Approximate values from a learned model for real and hypothetical materials (not first-principles results)

We ran ML-r²SCAN on the (001) surface of PdSO3 [C2/m] (from the bulk band edges) and found that its ionization potential is 6.1 eV.
We ran ML-r²SCAN on monoclinic Sr2Mg5Si8O22F2(010) [C2/m, #12] (from the bulk band edges) and found that its ionization potential is 7.5 eV.